Compound, Space group, Theory, Average electron effective mass [m_0]
AgNO3, P21212, ML-r²SCAN, 2.14
K2NpGeTe4, P2/m, ML-r2SCAN+rVV10, 7.3
Ra4Na2SnBr2O5, R-3m, ML-r2SCAN+rVV10, 0.86
Ra2CdNpO6, Fm-3m, ML-r²SCAN, 16.3